These calculated values have been blurred a little, so none is exact

We ran approximate r²SCAN on diffusion of the Co$_\text{Ti}$-V$_\text{Ti}$ complex in Ti (titanium) [P6$_{3}$/mmc] (hcp) (remark: The search reached its limit of time before it had tried every likely hop, so a lower path is likelier than usual) and found that its ΔE$_{m}$ for 3D migration is 1.14 eV.